Machine-learning estimates, not calculations

Task: estimate the surrogate r2SCAN+rVV10 result for iron(110) on a niobium monoboride (010) substrate (remark: this method has passed no lab check, and failed one on pairs that react).
Answer: ideal work of separation 4.4 J m⁻²

Task: estimate the surrogate r2SCAN+rVV10 result for cubic MgAu(111) on a hexagonal tungsten diboride (0001) substrate.
Answer: ideal work of separation 3.11 J m⁻²

Q: What does surrogate r2SCAN+rVV10 give for Pm-3m YZn(100) on Cmcm CaTi2O4(001)?
A: The ideal work of separation is 2 J m⁻².

Q: What does surrogate r2SCAN+rVV10 give for P42/nmc HfO2(101) on P63mc InN(0001)B?
A: The ideal work of separation is 2.63 J m⁻².

Task: estimate the surrogate r2SCAN+rVV10 result for CoAl(110) on InTaO4(010) (wolframite structure) (remark: this method failed a lab check: a work of adhesion's change between two substrates).
Answer: ideal work of separation 1.81 J m⁻²

Task: estimate the surrogate r2SCAN+rVV10 result for rhombohedral diyttrium carbide (0001) on a hexagonal tantalum diboride (0001) substrate.
Answer: ideal work of separation 4.08 J m⁻²

Task: estimate the surrogate r2SCAN+rVV10 result for tetragonal Ti4O5(100) on an orthorhombic platinum digermanide (101) substrate.
Answer: ideal work of separation 2.32 J m⁻²

Task: estimate the surrogate r2SCAN+rVV10 result for P4/mbm Hf3Ge2(100) on Pm-3m K3AuO(100) (remark: this method failed a lab check: work of separation).
Answer: ideal work of separation 1.11 J m⁻²

Q: What does surrogate r2SCAN+rVV10 give for Pnma Ni3B(010) on Pm-3m FeCo(110)?
A: The ideal work of separation is 4.41 J m⁻².

Q: What does surrogate r2SCAN+rVV10 give for R-3m NaTmS2(10-14) on Pnnm In4Se3(100)?
A: The ideal work of separation is 0.87 J m⁻².

Task: estimate the surrogate r2SCAN+rVV10 result for bcc tantalum(110) on a CsCl-type NdCd(100) substrate.
Answer: ideal work of separation 2.89 J m⁻²

Q: What does surrogate r2SCAN+rVV10 give for trigonal silver subfluoride (01-11) on a fcc lead(111) substrate?
A: The ideal work of separation is 1.13 J m⁻².